# Estimates from a network trained on simulations (not first-principles results)

Calculations on the (0001) surface of Ni3Pt4 in R3 with ML-RPBE yield an adsorption energy of O by RPBE of 1.17 eV.
With ML-r2SCAN, we obtain for the (010) surface of Ti6Bi23 in Pccm an adsorption energy of Cl by r2SCAN of -1.26 eV.
Calculations on the (103) surface of Ca2LaBi5 in I4/mmm with ML-BEEF-vdW, on RPBE's structures yield an adsorption energy of O by BEEF-vdW of -0.80 eV.
With ML-r2SCAN, we obtain for a (110)-oriented surface of HgCdO₂ in No. 122 an adsorption energy of CH3 by r2SCAN of 0.34 eV.
With an ML model of the study of adsorption in HSE06+D4 (starting from r2SCAN's structures), we obtain for a (001)-oriented surface of SrAu₄Al₂ in No. 139 an adsorption energy of S by HSE06+D4 of -1.58 eV.
Calculations on a (001)-oriented surface of Sr₃Pb₂O₇ in No. 139 with ML-RPBE yield an adsorption energy of H by RPBE of -0.91 eV.
With ML-r2SCAN, we obtain for a (103)-oriented surface of YFe₂Si₂ in No. 139 an adsorption energy of F by r2SCAN of -1.82 eV.
Calculations on a (001)-oriented surface of YPBiO in No. 129 with ML-RPBE yield an adsorption energy of Cl by RPBE of -1.30 eV.
With ML-RPBE, we obtain for the (110) surface of Ni2NbIn in Fm-3m an adsorption energy of OH by RPBE of -1.06 eV.
With ML-RPBE, we obtain for a (103)-oriented surface of URh₆Pb in No. 123 an adsorption energy of S by RPBE of -2.13 eV.
With an ML model of the study of adsorption in HSE06 (starting from r2SCAN's structures), we obtain for a (202̄1)-oriented surface of RuPt₃Er₈ in No. 164 an adsorption energy of CH3 by HSE06 of -0.14 eV.
With ML-RPBE, we obtain for a (0001)-oriented surface of Sr₂Pd₇ in No. 166 an adsorption energy of CO by RPBE of -2.06 eV.
Calculations on a (011)-oriented surface of RbTi₃N₄ in No. 11 with an ML model of the study of adsorption in HSE06 (starting from r2SCAN's structures) yield an adsorption energy of H by HSE06 of -0.59 eV.
With ML-RPBE, we obtain for a (100)-oriented surface of HgZnTe₂ in No. 122 an adsorption energy of CO by RPBE of 0.01 eV.
With ML-BEEF-vdW, on RPBE's structures, we obtain for the (010) surface of NbO5 in Cmcm an adsorption energy of H by BEEF-vdW of -0.40 eV.
With ML-RPBE, we obtain for a (103)-oriented surface of Cu₄Te₃Au₁₂S₉ in No. 123 an adsorption energy of H by RPBE of -0.09 eV.
With an ML model of the study of adsorption in HSE06+D4 (starting from r2SCAN's structures), we obtain for the (110) surface of MgPd2Al in Fm-3m an adsorption energy of H by HSE06+D4 of -0.59 eV.
Calculations on a (103̄)-oriented surface of PdHf₂O₆ in No. 14 with an ML model of the study of adsorption in HSE06 (starting from r2SCAN+rVV10's structures) yield an adsorption energy of H by HSE06 of -2.54 eV.
With ML-r2SCAN, we obtain for a (001)-oriented surface of Ba₂SO₅ in No. 62 an adsorption energy of O by r2SCAN of 2.78 eV.
Calculations on the (001) surface of ScIrPtGa in Pmmm with an ML model of the study of adsorption in HSE06+D4 (starting from r2SCAN's structures) yield an adsorption energy of H by HSE06+D4 of -0.63 eV.
With ML-r2SCAN, we obtain for a (011̄2)-oriented surface of Nb₄Fe₇Si in No. 164 an adsorption energy of H2O by r2SCAN of -0.98 eV.
Calculations on a (131)-oriented surface of ThRh₂As in No. 63 with ML-RPBE yield an adsorption energy of C by RPBE of 2.50 eV.
Calculations on a (101̄)-oriented surface of Ba₁₆Cu₄AgRh in No. 12 with ML-RPBE yield an adsorption energy of CO by RPBE of -1.13 eV.
Calculations on the (001) surface of Ta3S4 in C2/m with ML-RPBE yield an adsorption energy of CO by RPBE of -1.40 eV.